Estimated by a model fitted to DFT

{"formula": "C54-type TiSi2 (001) with a Pt3Sn (111) overlayer", "xc": "ML-r2SCAN+rVV10", "remark": "this method has passed no lab check, and failed one on pairs that react", "interface separation energy [J/m2]": 3.7}
{"formula": "hexagonal VB2 (10-11) on cubic NdMg2 (111)", "xc": "ML-r2SCAN+rVV10", "work of separation per unit area [J/m2]": 2.8}
{"formula": "C54-type TiSi2 (001) with a Re (0001) overlayer", "xc": "ML-r2SCAN+rVV10", "remark": "this method has passed no lab check, and failed one on pairs that react", "interface separation energy [J/m2]": 4.3}
{"formula": "cubic Pt (110) on rhombohedral RbLuSe2 (10-14)", "xc": "ML-r2SCAN+rVV10", "remark": "this method failed a lab check: work of separation", "work of separation per unit area [J/m2]": 1.6}
{"formula": "cubic Li (110) on hexagonal LaZn5 (11-21)", "xc": "ML-r2SCAN+rVV10", "work of separation per unit area [J/m2]": 1.6}
{"formula": "Im-3m Ra(110) on Fm-3m CoSi2(111)", "xc": "ML-r2SCAN+rVV10", "work of separation per unit area [J/m2]": 1.8}
{"formula": "orthorhombic Ag2SiO3 (010) on hexagonal WS2 (0001)", "xc": "ML-r2SCAN+rVV10", "work of separation per unit area [J/m2]": 0.4}
{"formula": "tetragonal TiAlN2 (001) [rock salt (100)] on cubic CoSi (100)", "xc": "ML-r2SCAN+rVV10", "work of separation per unit area [J/m2]": 2.5}
{"formula": "cubic Pb (110) on cubic LiBr (100)", "xc": "ML-r2SCAN+rVV10", "remark": "this method failed a lab check: work of separation", "work of separation per unit area [J/m2]": 0.3}
{"formula": "cubic MgAu (111) on tetragonal Pt2Si (101)", "xc": "ML-r2SCAN+rVV10", "work of separation per unit area [J/m2]": 2.3}
{"formula": "Pm-3m CuAu3(110) on Pnma LaScO3(100)", "xc": "ML-r2SCAN+rVV10", "remark": "this method failed a lab check: work of separation", "work of separation per unit area [J/m2]": 1.5}
{"formula": "InTaO4 (010) with a Ta (110) overlayer", "xc": "ML-r2SCAN+rVV10", "remark": "this method failed a lab check: a work of adhesion's change between two substrates", "interface separation energy [J/m2]": 3}
{"formula": "cubic Nb3Sn (100) on cubic Rh (110)", "xc": "ML-r2SCAN+rVV10", "work of separation per unit area [J/m2]": 5.6}
{"formula": "tetragonal TaP (101) on trigonal Nd2O3 (0001)", "xc": "ML-r2SCAN+rVV10", "remark": "this method failed a lab check: work of separation", "work of separation per unit area [J/m2]": 1.6}
{"formula": "I4mm BaSrTi2O6(110) [perovskite (100)] on I-4 Cu2ZnSnS4(001)", "xc": "ML-r2SCAN+rVV10", "work of separation per unit area [J/m2]": 1.1}
{"formula": "C2/m CoGe(110) on P4/mmm CoPt(101)", "xc": "ML-r2SCAN+rVV10", "work of separation per unit area [J/m2]": 3.2}